Surrogate-model predictions

Compound; Method; Remark; Work of separation W_sep [J/m2]
Pm-3n Nb3Ge(110) on a F-43m CuCl(110) substrate; estimated r2SCAN+rVV10; this method failed a lab check: work of separation; 2.55
Pnnm CrB4(100) on a Pm-3m NbIr3(100) substrate; estimated r2SCAN+rVV10; -; 5.67
Pm-3m NbIr3(110) on a Pnma SrNbO3(010) substrate; estimated r2SCAN+rVV10; -; 3.24
Pnnm Pd2B(010) on a P4/mmm K2PdCl4(001) substrate; estimated r2SCAN+rVV10; this method failed a lab check: work of separation; 0.66
Pm-3m TbZn(111) on a Pm-3m YB6(111) substrate; estimated r2SCAN+rVV10; -; 2.31
P6_3/mcm Mn5Ge3(10-10) on a Pm-3m LaPb3(100) substrate; estimated r2SCAN+rVV10; -; 1.68
R3c BiAlO3(11-20) on a P-3m1 Ge2As2Te5(0001) substrate; estimated r2SCAN+rVV10; -; 0.33
Pm-3m TmTl(100) on a F-43m AgI(110) substrate; estimated r2SCAN+rVV10; this method failed a lab check: work of separation; 1.82
Pm-3m TbZn(111) on P6/mmm ZrB2(0001); estimated r2SCAN+rVV10; -; 3.9
P6_3/mcm Ti5Si3(10-11) on a P6_3/mmc Ti(10-10) substrate; estimated r2SCAN+rVV10; -; 4.04
P6/mmm HfB2(10-11) on a Fm-3m DyH2(111) substrate; estimated r2SCAN+rVV10; -; 2.28
P6_3/mcm Sc5Ge3(10-10) on a R-3m NaLuS2(10-14) substrate; estimated r2SCAN+rVV10; this method failed a lab check: work of separation; 1.28
Fm-3m HfC(100) on Aea2 Si2CN4(100); estimated r2SCAN+rVV10; this method failed a lab check: work of separation; 2.19
Pnma Ni2Ge(001) on P63/mmc WB2(0001); estimated r2SCAN+rVV10; -; 4.98
Pmc2_1 InGaN2(110) [wurtzite (10-10)] on a P6_3mc BeO(10-10) substrate; estimated r2SCAN+rVV10; -; 0.94
P6_3/mmc Ti(0001) on a Pm-3m VTc(111) substrate; estimated r2SCAN+rVV10; -; 5.32
P2_13 CoSi(110) on an I-42d CuGaSe2(110) substrate; estimated r2SCAN+rVV10; this method failed a lab check: work of separation; 1.24
P2_1/m TaSe3(001) on a P-3m1 La2O3(0001) substrate; estimated r2SCAN+rVV10; this method failed a lab check: work of separation; 0.49
Imma Zn2SnO4(010) [spinel (110)] on a Pa-3 ZnSe2(110) substrate; estimated r2SCAN+rVV10; -; 0.98
Fm-3m Au(110) on a Fd-3m ZnAl2O4(110) substrate; estimated r2SCAN+rVV10; this method failed a lab check: work of separation; 0.93
P4_2/mnm MoO2(100) on a P4/nmm Bi2OS2(001) substrate; estimated r2SCAN+rVV10; this method failed a lab check: work of separation; 0.39
Fddd TiSi2(001) on a P3_221 SiO2(10-10) substrate; estimated r2SCAN+rVV10; this method failed a lab check: work of separation; 2.51
Im-3m Na(100) on I4/mcm RbN3(001); estimated r2SCAN+rVV10; this method failed a lab check: work of separation; 0.43
P6_3/mmc Zr(10-11) on an I4/mmm Pt2Si(100) substrate; estimated r2SCAN+rVV10; -; 4.35